1. Nb₂AlN (space group Cmcm): ML-r2SCAN meta-GGA vibrational free energy F_vib at T = 50 K 55.5 meV atom⁻¹
2. Mg₂Ti₄Ga₃Ge₃Au₈ (space group P-4m2): ML-r2SCAN meta-GGA ρ0λ product 31.4 ×10⁻¹⁶ Ω m²